# ML estimates for materials that may not exist (not simulated directly)

* Cu<sub>2</sub>HgGeS<sub>4</sub> (Pmn2<sub>1</sub>, orthorhombic), F<sub>i</sub> center: an ML model of the study of a defect (r2SCAN, against HSE06's band edges) (remark: further charges may be stable) defect's formation energy in mid-gap, under the growth that favours it 1.53 eV
* AgCuHgSiSe<sub>4</sub> (I-4, tetragonal), B<sub>Si</sub> center: an ML model of the study of a defect (r2SCAN, against HSE06's band edges) (remark: further charges may be stable) defect's formation energy in mid-gap, under the growth that favours it 0.98 eV
* Ag2Al2TeSe3 (C2), Te vacancy, in the growth that favours it most: ML-r2SCAN with HSE06 band edges (remark: further charges may be stable) formation energy with Fermi level in mid gap 2.35 eV
* HfCeO<sub>4</sub> (P-1, triclinic), O<sub>i</sub> center, under the most favorable growth conditions for the defect: ML-r2SCAN with HSE06 band edges (remark: further charges may be stable) formation energy with Fermi level in mid gap 2.21 eV
* Mg2ZnTe3 (Cc), Ga on Mg's site, in the growth that favours it most: ML-r2SCAN+rVV10 with HSE06 band edges (remark: further charges may be stable) formation energy with Fermi level in mid gap 0.42 eV
* LaV<sub>3</sub>O<sub>9</sub> (P2<sub>1</sub>/m, monoclinic), vanadium interstitial, under the most favorable growth conditions for the defect: ML-r2SCAN with HSE06 band edges (remark: further charges may be stable) formation energy with Fermi level in mid gap 1.34 eV
* CaGa2B2P12 (P1), P vacancy, in the growth that favours it most: ML-r2SCAN with HSE06 band edges (remark: further charges may be stable) formation energy with Fermi level in mid gap 1.89 eV
* MnCuTeF (P4/nmm, tetragonal), Va<sub>Cu</sub> center, under the most favorable growth conditions for the defect: ML-r2SCAN with HSE06 band edges (remark: further charges may be stable) formation energy with Fermi level in mid gap -0.43 eV
* Cu3P4S3Br3 (Pnma), interstitial Mn, in the growth that favours it most: ML-r2SCAN with HSE06 band edges (remark: further charges may be stable) formation energy with Fermi level in mid gap 2.49 eV
* chalcopyrite AgAlTe<sub>2</sub>, Br<sub>Te</sub> center, under the most favorable growth conditions for the defect: ML-r2SCAN+rVV10 with HSE06 band edges (remark: further charges may be stable) formation energy with Fermi level in mid gap 1.35 eV
* NaTlGa2Te4 (P4/mcc), I on Te's site, in the growth that favours it most: ML-r2SCAN+rVV10 with HSE06 band edges (remark: further charges may be stable) formation energy with Fermi level in mid gap 0.74 eV
* BaAl<sub>2</sub>O(BO<sub>3</sub>)<sub>2</sub> (R32, rhombohedral), Pm<sub>Ba</sub> center, under the most favorable growth conditions for the defect: ML-r2SCAN with HSE06 band edges (remark: further charges may be stable) formation energy with Fermi level in mid gap 0.63 eV
* monoclinic BiScO<sub>3</sub>, N<sub>O</sub> center, under the most favorable growth conditions for the defect: ML-r2SCAN with HSE06 band edges (remark: further charges may be stable) formation energy with Fermi level in mid gap 3.35 eV
* Ag2Ga2Se3S (C2), Tm on Ga's site: an ML model of the study of a defect (r2SCAN, against HSE06's band edges) (remark: further charges may be stable) defect's formation energy in mid-gap, under the growth that favours it 1.36 eV
* SnTe<sub>3</sub>O<sub>8</sub> (Ia-3, cubic), As<sub>Te</sub> center, under the most favorable growth conditions for the defect: ML-r2SCAN with HSE06 band edges (remark: further charges may be stable) formation energy with Fermi level in mid gap 0.92 eV
* Er<sub>2</sub>Tl<sub>3</sub>Re<sub>3</sub>Se<sub>3</sub>S<sub>3</sub> (P1, triclinic), Se<sub>i</sub> center, under the most favorable growth conditions for the defect: ML-r2SCAN with HSE06 band edges (remark: further charges may be stable) formation energy with Fermi level in mid gap 1.58 eV
* ZnIn<sub>2</sub>O<sub>4</sub> (Fd-3m, cubic), Tm<sub>In</sub> center, under the most favorable growth conditions for the defect: ML-r2SCAN with HSE06 band edges (remark: further charges may be stable) formation energy with Fermi level in mid gap 0.47 eV
* Al<sub>2</sub>BiP (I-42d, tetragonal), H<sub>i</sub> center: an ML model of the study of a defect (r2SCAN+rVV10, against HSE06's band edges) (remark: further charges may be stable) defect's formation energy in mid-gap, under the growth that favours it 1.52 eV
* Y<sub>3</sub>Cu<sub>3</sub>Sb<sub>4</sub> (I-43d, cubic), Zr<sub>Y</sub> center, under the most favorable growth conditions for the defect: ML-r2SCAN with HSE06 band edges (remark: further charges may be stable) formation energy with Fermi level in mid gap 0.63 eV
* Zr<sub>2</sub>ON<sub>2</sub> (C2/m, monoclinic), Nb<sub>Zr</sub> center: an ML model of the study of a defect (r2SCAN, against HSE06's band edges) (remark: further charges may be stable) defect's formation energy in mid-gap, under the growth that favours it 0.05 eV
* Li<sub>2</sub>MnPSe<sub>4</sub> (I-4, tetragonal), H<sub>i</sub> center: an ML model of the study of a defect (r2SCAN, against HSE06's band edges) (remark: further charges may be stable) defect's formation energy in mid-gap, under the growth that favours it 1.51 eV
* LiIO<sub>4</sub> (P2<sub>1</sub>/c, monoclinic), Li<sub>I</sub> center, under the most favorable growth conditions for the defect: ML-r2SCAN with HSE06 band edges (remark: further charges may be stable) formation energy with Fermi level in mid gap 4.66 eV
* Ba2SiSe4 (P21/m), Si vacancy, in the growth that favours it most: ML-r2SCAN+rVV10 with HSE06 band edges (remark: further charges may be stable) formation energy with Fermi level in mid gap 1.04 eV
* La<sub>3</sub>AgSiS<sub>7</sub> (P6<sub>3</sub>, hexagonal), S<sub>Si</sub> center, under the most favorable growth conditions for the defect: ML-r2SCAN with HSE06 band edges (remark: further charges may be stable) formation energy with Fermi level in mid gap 1.93 eV
* PNF<sub>2</sub> (Cmc2<sub>1</sub>, orthorhombic), S<sub>F</sub> center, under the most favorable growth conditions for the defect: ML-r2SCAN+rVV10 with HSE06 band edges (remark: further charges may be stable) formation energy with Fermi level in mid gap 1.52 eV
* MgAl<sub>2</sub>O<sub>4</sub> (I-42d, tetragonal), Al<sub>i</sub> center, under the most favorable growth conditions for the defect: ML-r2SCAN with HSE06 band edges (remark: further charges may be stable) formation energy with Fermi level in mid gap 0.31 eV
* Zn3BeO4 (Pmn21), Tl on Zn's site, in the growth that favours it most: ML-r2SCAN with HSE06 band edges (remark: further charges may be stable) formation energy with Fermi level in mid gap 1.06 eV
* BP (P6<sub>3</sub>mc, hexagonal), Si<sub>P</sub> center, under the most favorable growth conditions for the defect: ML-r2SCAN with HSE06 band edges (remark: further charges may be stable) formation energy with Fermi level in mid gap 0.59 eV
* Be<sub>3</sub>Al<sub>2</sub>C<sub>3</sub> (P3m1, trigonal), B<sub>C</sub> center: an ML model of the study of a defect (r2SCAN, against HSE06's band edges) (remark: further charges may be stable) defect's formation energy in mid-gap, under the growth that favours it 0.36 eV
* SiC (F-43m, cubic), Rh<sub>Si</sub> center, under the most favorable growth conditions for the defect: ML-r2SCAN with HSE06 band edges (remark: further charges may be stable) formation energy with Fermi level in mid gap 4.20 eV
* ZrW<sub>2</sub>O<sub>8</sub> (P2<sub>1</sub>3, cubic), F<sub>O</sub> center: an ML model of the study of a defect (r2SCAN, against HSE06's band edges) (remark: further charges may be stable) defect's formation energy in mid-gap, under the growth that favours it -0.45 eV
* walstromite (BaCa<sub>2</sub>Si<sub>3</sub>O<sub>9</sub>), Ba<sub>Ca</sub> center, under the most favorable growth conditions for the defect: ML-r2SCAN with HSE06 band edges (remark: further charges may be stable) formation energy with Fermi level in mid gap 0.70 eV